Surrogate-model predictions

{"compound": "Hf1 O4 Zr1", "space_group": "Pc", "system": "Cd_Hf–Ca_Hf center, compositionally ordered alloy", "method": "ML-estimated HSE06", "remark": "shallow levels aren't counted", "charge-state transition level (4−/2−) referenced to the VBM [eV]": 1.73}
{"compound": "zinc-blende GaAs", "space_group": "F-43m", "system": "Mo on Ga's site next to Sc on Ga's site", "method": "ML-estimated HSE06", "binding energy E_b for neutral pair from neutral constituents (energy cost of separating the pair) [eV]": 0.09}